Estimated by a model fitted to DFT

estimated r2SCAN+rVV10 run on fcc Co (111)/AuSn₄ (010) junction finished: work of separation = 2.59 J/m²
estimated r2SCAN+rVV10 run on BaMg₂Sb₂ (0001)/InAs (110) junction finished: work of separation = 0.69 J/m²
estimated r2SCAN+rVV10 run on Cu₂GeTe₃ (101)/cubic La (111) junction finished: work of separation = 2.18 J/m²
estimated r2SCAN+rVV10 run on Pd (100)/GdInO₃ (10-10) junction (remark: this method failed a lab check: work of separation) finished: work of separation = 2 J/m²
estimated r2SCAN+rVV10 run on Ni (110)/Pt₃Te₄ (0001) junction finished: work of separation = 2.42 J/m²
estimated r2SCAN+rVV10 run on Im-3m V(110) on P63/mmc Pt2B(0001) finished: work of separation = 5.22 J/m²
estimated r2SCAN+rVV10 run on CuInS₂ (101)/Th₃N₄ (0001) junction finished: work of separation = 1.01 J/m²
estimated r2SCAN+rVV10 run on LiAlGe (110)/cubic C (100) junction finished: work of separation = 3.44 J/m²
estimated r2SCAN+rVV10 run on Cd (10-10)/PtTe (0001) junction finished: work of separation = 0.75 J/m²
estimated r2SCAN+rVV10 run on HfC (001) with a Ce (111) overlayer (remark: this method has passed no lab check, and failed one on pairs that react) finished: work of separation = 2.34 J/m²
estimated r2SCAN+rVV10 run on ZrTe₂ (0001)/Cs₂Se₃ (110) junction (remark: this method failed a lab check: work of separation) finished: work of separation = 0.28 J/m²
estimated r2SCAN+rVV10 run on Ru (10-11)/NaBiO₃ (0001) junction (remark: this method failed a lab check: work of separation) finished: work of separation = 3.53 J/m²
estimated r2SCAN+rVV10 run on TiAl-terminated Ti₃AlN (001) with a Ti (0001) overlayer (remark: this method has passed no lab check, and failed one on pairs that react) finished: work of separation = 3.59 J/m²
estimated r2SCAN+rVV10 run on Pt₂Ge₃ (001)/Nb₂₁S₈ (100) junction finished: work of separation = 3.05 J/m²
estimated r2SCAN+rVV10 run on Ni₃Si (100)/LiPb (01-12) junction finished: work of separation = 2.54 J/m²
estimated r2SCAN+rVV10 run on I4/mmm Pt2Si(101) on P-6m2 NbN(10-12) finished: work of separation = 3.61 J/m²
estimated r2SCAN+rVV10 run on NiS (02-21)/LaInO₃ (100) junction (remark: this method failed a lab check: work of separation) finished: work of separation = 1.05 J/m²
estimated r2SCAN+rVV10 run on Pnma IrGe(001) on Ibam Na3AgO2(001) (remark: this method failed a lab check: work of separation) finished: work of separation = 0.97 J/m²
estimated r2SCAN+rVV10 run on TiGa₃ (001)/Zr₃Si (100) junction finished: work of separation = 3.27 J/m²
estimated r2SCAN+rVV10 run on Pnma PdGe(101) on F-43m CuI(110) (remark: this method failed a lab check: work of separation) finished: work of separation = 0.92 J/m²
estimated r2SCAN+rVV10 run on YAg (110)/BaMoO₄ (101) junction (remark: this method failed a lab check: work of separation) finished: work of separation = 1.29 J/m²
estimated r2SCAN+rVV10 run on Pbcn W2C(010) on Pm-3m LaZn(110) finished: work of separation = 3.64 J/m²
estimated r2SCAN+rVV10 run on Na (110)/CoGe (001) junction finished: work of separation = 1.44 J/m²
estimated r2SCAN+rVV10 run on ThTe (110)/BaCO₃ (001) junction (remark: this method failed a lab check: work of separation) finished: work of separation = 0.91 J/m²